compound  space group  case  theory  solution energy relative to the elemental solute [eV]
Ga  I4/mmm, #139  dilute Mg impurity  ML-r²SCAN  -0.04